Machine-learning estimates for real and hypothetical materials

ML-r2SCAN+rVV10 gives amorphous Sn₀.₃₈In₀.₂₈Zn₀.₂₃Ta₀.₁₁O₁.₆₉ (remark: a learned potential made the glass) a density ρ of 6.78 g/cm^3.

ML-HSE06 gives the (100) surface plane of dysprosium iodate (Dy(IO₃)₃) (space group P2₁/c) (from the bulk band edges) (remark: 4f levels left out) an ionization energy of 8.23 eV.

ML-r2SCAN, quasi-harmonic to first order gives La2YPPd19 (space group I-43m) a r²SCAN orientation-averaged coefficient of linear thermal expansion at 300 K of 12.2 10⁻⁶/K.

ML-r²SCAN predicts that Ga₂Zn₄Ba₃ (space group Pm) has a K0 of 32.6 GPa.

ML-r²SCAN gives Sr₄NF₅ (space group Immm) (evaluated at temperature T = 300 K) a κ_lat without phonon-isotope scattering of 3.4 W/(m K).

ML-r2SCAN+rVV10 predicts that C3H7NO2Lu (space group R3m) has an effective hole mass of 3.9 m_e.

ML-r2SCAN with HSE06 band edges predicts that the GaN(000-1)/Tl interface (remark: this method failed a lab check) has an n-SBH of 2.28 eV.

ML-r2SCAN with HSE06 band edges gives a Sb_Sn center in SnLa₂S₅ (space group Pbam) (remark: further charges may be stable) a (+/0) level relative to the valence band maximum of 0.38 eV.

ML-r2SCAN+rVV10 gives amorphous Ge₀.₅₃As₀.₃₈Te₀.₀₉ (remark: a learned potential made the glass) a ΔEf of 0.12 eV atom⁻¹.

ML-r2SCAN+rVV10 predicts that PdBiLaS₅ (space group Pc) has a K0 of 57 GPa.

ML-r²SCAN predicts that amorphous Hf₀.₅₄Sr₀.₂₇Zr₀.₁₂Al₀.₀₇O₁.₇ (remark: a learned potential made the glass) has a static relative permittivity εr of 16.4.

ML-r²SCAN gives TiCo₁₀Sr₃O₂₀ (space group C2/m) a predicted energy band gap of 1.14 eV.

an ML model of a dielectric-dependent hybrid + SOC predicts that the β-(In₀.₁₂₅Ga₀.₈₇₅)₂O₃–β-Al₁.₂₅In₀.₅Ga₀.₂₅O₃ heterointerface grown on β-Ga₂O₃(−201) (remark: this method failed a lab check) has an electron barrier from β-In₀.₂₅Ga₁.₇₅O₃ into β-Al₁.₂₅In₀.₅Ga₀.₂₅O₃ of 0.67 eV.

ML-r2SCAN with HSE06 band edges gives a V_Sc center in ScCsS₂ (space group C2/c) (defect formation energy minimized over growth conditions) (remark: further charges may be stable) an E_form (EF at midgap) of 1.92 eV.

ML-r²SCAN gives Sc₄La₂Te₁₂O₃₃ (space group P1) a CBM effective mass of 3.2 m_e.

ML-r²SCAN gives TaIr₂HfSr₄O₁₂(001) surface (space group P-1) a surface formation energy of 1.42 J m-2.

ML-HSE06 + SOC predicts that the AlAsSb (Sb content 87.5%)–InGaSb (In content 43.75%) heterointerface grown on AlP₀.₀₆₂₅Sb₀.₉₃₇₅(001) (remark: this method failed a lab check) has an electron barrier from AlAs₀.₁₂₅Sb₀.₈₇₅ into In₀.₄₃₇₅Ga₀.₅₆₂₅Sb of -0.54 eV.

ML-r²SCAN predicts that Mg3ZnTe4 (space group Pbcm) (temperature: 300) has a κL (avg., isotopically pure, 300 K, r2SCAN-BTE) of 3.9 W/(m K).

ML-HSE06 predicts that Ti6CCl14 (space group P2221) has a predicted energy band gap of 2.16 eV.

ML-r²SCAN gives LiBSe₂ (space group I-42d) a shear elastic modulus of 32.2 GPa.

ML-r²SCAN gives AuSnCa₃Ba (space group P-4) a predicted energy band gap of 0.00 eV.

ML-r2SCAN+rVV10 with HSE06 band edges predicts that β-Zr₂N₂S(0001) with a cubic LaCd(110) overlayer (remark: this method failed a lab check) has an n-SBH of -0.21 eV.

ML-r2SCAN+rVV10 gives CrNi₅Se₂ (space group I4/mmm) a ΔEf of -0.22 eV atom⁻¹.

ML-r2SCAN+rVV10 gives monolayer PdSe2 on Pd(110) an unrelaxed work of adhesion of 1.90 J m-2.